Approximate values from a learned model for real and hypothetical materials (not simulated directly)

At the ML-r2SCAN+rVV10 with HSE06 band edges level, TiN (001) in contact with LaInO3 (010) shows an electron barrier of 1.00 eV. At the ML-r2SCAN+rVV10 level, NaBr (100) (Fm-3m)/Bi2S3 (010) (P21/c), lattice match 2 (remark: this method failed a lab check) shows a work of separation of 0.25 J/m². According to ML-r2SCAN+rVV10, monolayer GeSe on Ni(111) has a unrelaxed work of separation of 2.09 J/m². According to ML-r2SCAN+U, orthorhombic VZr9O20 in Pmn21 has a mean electron mass of 11.8 electron masses. At the ML-r2SCAN+rVV10 level, SrZn3O4 in P2/c shows an energy of formation of -1.96 eV per atom. At the ML-HSE06 level, the rhombohedral Bi2Ga2CaO7(0001) surface in R32 (from the bulk band edges) shows an ionization potential of 5.51 eV. At the ML-r2SCAN+rVV10 level, amorphous P0.11Te0.11Se0.78 (remark: a learned potential made the glass) shows a formation energy of 0.08 eV/atom. At the ML-r²SCAN level, tetragonal Ru5FeNb2B2 in P4/mbm shows a plasma frequency of 2.82 eV.